Estimates for ideal, clean interfaces

At the ML-estimated r²SCAN+rVV10 level, a film of Pm-3m PrB6(111) on P6_3/mmc La(0001) shows a work of separation of 2.23 J/m².